Estimates, from a fitted model

For each compound: ML-estimated band gap energy [eV]; ML-estimated atomic volume [Å³ per atom]
Ga2Se0.06S2.94, 3.0 21.6
Tl3Ce(AsS4)2 (C2/c, no. 15), 1.8 26.1
DyHO2, 5.4 11.10
CuCSN0.7Cl0.04O0.3, 3.3 16.88
CuBiSe2, 0.67 24.3
BaFe1.79Se1.5O1.5, 0.9 20.4
CaLa2Ti3S10, 0.9 20.9
BaLiAlS3, 4.1 22.6
Mn4Bi2I3, 1.4 29.9
Ba4SrZr2TeO12, 4.1 15.21
Zr0.21Ho0.79S3, 1.9 21.5
BiMn0.05P0.95Se4, 1.2 27.3
YHgSnS4, 2.0 24.2
Pt0.8Ni0.2S, 0.80 17.62
Ba3Ho0.7Tm0.3B3O9, 5.8 14.01
(NH4)2PtCl4, 2.6 12.80
Ca0.77Fe0.23O, 2.7 13.21
Ga2AgCl5O (Pbca, no. 61), 4.2 24.8
SnIrSe3, 0.9 22.7
Ag2Eu2P17Pr3Si9, 1.1 20.6
NaSr0.99Eu0.01As, 1.3 27.2
Tl2SeCl6, 2.5 27.1
MoSe1.88S0.12, 1.5 19.92
Cs2WO2.38Cl3.62, 3.5 27.0
Mn(BrO3)2, 2.6 15.12
Cs2Lu2Te3Se, 2.4 36.1
BBi(SeO3)3, 3.9 14.08
PtSeS, 0.9 19.34
B0.2Fe1.8O3, 2.3 10.03
Zn0.7Cd0.3Se, 2.3 24.2
TiZn0.36Ni0.64O3, 2.6 10.33
Pb0.9Ba0.1S, 0.9 26.8